Machine-learning estimates, not calculations

surrogate r2SCAN run on SiC (space group #216), C-vacancy-assisted migration of C-site O, 3C, q=+1 finished: migration barrier = 4.7 eV
ML-estimated r2SCAN run on HfO2 (space group #29), Re(i) diffusion, polar orthorhombic, q=0 finished: migration barrier = 2.36 eV
ML-predicted HSE06 run on ZrO2 (space group #137), Pd(i) diffusion, tetragonal, q=+2 finished: migration barrier = 2.31 eV